These calculated values have been blurred a little, so none is exact

α-Al2O3, F on O's site next to Ge on Al's site / approximate HSE06 (remark: some electrons of F_O–Ge_Al(-3) may be the host's own) / energy lowering upon pairing, F_O(-1) + Ge_Al(-2) → F_O–Ge_Al(-3) 1.89 eV
ferroelectric orthorhombic HfO2, N on O's site next to Ti on Hf's site / approximate HSE06 / neutral binding energy 0.57 eV
α-quartz SiO2 (space group P3221), C at a site normally held by O immediately neighbouring Sn at a site normally held by Si / approximate HSE06 (remark: C_O–Sn_Si(+2) may not be converged; the host may rearrange around C_O–Sn_Si(+2)) / binding energy (positive if they attract) (C_O(+2) + Sn_Si(0) → C_O–Sn_Si(+2)) 2.46 eV
cubic Y2O3 (space group Ia-3), vacancy of O next to a vacancy of O / approximate HSE06 / position of the +3/+2 level above the VBM 2.78 eV
rutile SnO2 (space group P42/mnm), calcium substituting for tin / approximate HSE06 (remark: the host may rearrange around Ca_Sn(+2)) / location of ε(+2/+1) above the valence band edge -0.18 eV
GeO2 (space group P3121), 0 state of interstitially diffusing He, α-quartz / approximate r2SCAN / rate-limiting migration barrier (along [0 0 1]) 0.06 eV
Hf0.5Zr0.5O2 in hafnia's polar orthorhombic form, with Hf and Zr in alternate (001) planes, C_O-La_Hf complex / approximate HSE06 / fixed-charge binding energy for C_O(0) + La_Hf(-1) → C_O–La_Hf(-1) 0.79 eV
silicon, C in place of one Si atom paired with a vacancy on the Si site / approximate HSE06 (remark: the host may rearrange around v_Si(-2)) / energy gain upon C_Si(0) + v_Si(-2) → C_Si–v_Si(-2) 0.62 eV
4H-SiC, empty Si lattice site directly beside C at a site normally held by Si / approximate HSE06 (remark: C_Si–v_Si(+1) can rearrange into a lower defect; C_Si–v_Si can rearrange into a lower defect; v_Si can rearrange into a lower defect) / binding energy of the +1 complex 0.94 eV
wurtzite AlN, extra N atom between lattice sites and Sc substituting for Al side by side / approximate HSE06 / binding energy associated with Sc_Al(0) + N_i(+2) → Sc_Al–N_i(+2) 0.63 eV
beta-Ga2O3, F_O substitution next to a Ti atom occupying a Ga site / approximate HSE06 / binding energy for all-neutral constituents 0.49 eV
monoclinic ZrO2, F_i-H_i complex / approximate HSE06 (remark: F_i–H_i can rearrange into a lower defect) / 0/-2 thermodynamic level below the CBM 0.53 eV
crystalline InGaZnO4, with Ga and Zn ordered in rows, Li on Zn's site next to a vacancy of In / approximate HSE06 (remark: the host may rearrange around Li_Zn–v_In(-1); Li_Zn–v_In can rearrange into a lower defect) / E(-1/-3) − E_VBM 1.65 eV